orthorhombic Ba₃P₄(110) on top of monoclinic GaTe(201̄) / ML-r²SCAN+rVV10 (remark: this method failed a lab check) / work of separation per unit area: 0.33 J m-2
cubic NbRuSb(110) contacted by orthorhombic Cu₂SnTe₃(010) / ML-r²SCAN+rVV10 with HSE06 band edges (remark: this method failed a lab check) / barrier height ΦBn: 0.48 eV
amorphous zirconium aluminum silicon oxide (Zr₀.₅₁Al₀.₂₆Si₀.₂₃O₁.₈₇) / ML-r²SCAN with HSE06's shift (remark: a learned potential made the glass; this method failed a lab check) / predicted Tauc bandgap Eg: 5.42 eV
tetragonal InZrSbO₆ in P4₂nm / ML-r²SCAN / effective mass of electrons: 0.42 mₑ
rhombohedral HfNbAs₂O₆ in R3 / ML-r²SCAN+U and HSE06 / electronic contribution to the dielectric constant: 4.25
Be3Hf on amorphous Al2O3 with 4.5 O/nm² between them / ML-r²SCAN (remark: a learned potential made the glass; this method failed a lab check) / effective metal work function: 3.67 eV
monoclinic HgZr₂I₄ in C2/m / ML-r²SCAN+rVV10 / formation enthalpy: -0.88 eV per atom
amorphous hafnium tantalum aluminum oxide (Hf₀.₃₆Ta₀.₃₅Al₀.₂₉O₂.₀₃) / ML-r²SCAN+rVV10 (remark: a learned potential made the glass) / elastic modulus (E): 126 GPa
amorphous Zr61Ti17Hf12Ta10 oxide / ML-r²SCAN+rVV10 (remark: a learned potential made the glass) / ΔEf: -3.55 eV per atom
(112) tetragonal PtLi₂AsSe₄ surface in I4̄ / ML-r²SCAN+rVV10 / surface energy γ: 0.36 J m-2
orthorhombic TiFe₃Ge₉ in Immm / ML-r²SCAN / rigidity modulus: 74 GPa
amorphous ZrLaON (30.1 at.% Zr, 5.3 at.% La, 57.5 at.% O and 7.1 at.% N) / ML-r²SCAN with HSE06's shift (remark: a learned potential made the glass; this method failed a lab check) / predicted Tauc bandgap Eg: 3.94 eV